Estimated by a model fitted to DFT

estimated HSE06 run on orthorhombic Si2N2O, Co_i with charge -1 finished: migration barrier = 0.47 eV
estimated r2SCAN run on SiC (F-43m), vacancy-mediated Hf diffusion, 3C, on Si's site, paired with a vacancy of Si, charge -1 finished: migration barrier = 4.09 eV